Formula  Space group  System  Method  Remark  Result
monolayer antimonene on a Tl(0001) electrode  -  -  ML-r2SCAN+rVV10  -  unrelaxed work of separation 0.49 J/m²
WMoPt2  #25  -  ML-r2SCAN  -  bulk modulus 310 GPa
SrDyAlO4  #107  -  ML-r2SCAN  4f levels left out  estimated band gap 4.15 eV
Na3Li2Cu3Ti4O12  #12  temperature: 300 K  ML-r2SCAN+U  -  isotopically pure lattice thermal conductivity 4.6 W/(m K)
AgP15  #2  Ge_P  ML-DD-RSH-CAM  further charges may be stable  transition level above valence band (0/-1) 0.65 eV
RbKUO4(001) surface  #107  -  ML-r2SCAN+U+rVV10  -  ionization potential 4.07 eV
LaMn3C  R-3m  -  ML-r2SCAN  -  plasma frequency 1.87 eV
CaPuCl6(01-12) surface  #148  -  ML-r2SCAN+U+rVV10  -  surface energy 0.23 J/m2
monolayer GaTe on a VSe2 electrode  -  -  ML-r2SCAN+rVV10 with HSE06 band edges  this method failed a lab check  electron barrier 1.41 eV
amorphous 73.5SiO2-20.5Al2O3-6TiO2 (mol%)  -  -  ML-r2SCAN  a learned potential made the glass  formation energy -2.98 eV/atom
Ca3NiIn3Si2  #189  -  ML-r2SCAN  -  formation energy -0.49 eV/atom
CaIrSi  #198  -  ML-r2SCAN  -  formation energy -0.85 eV/atom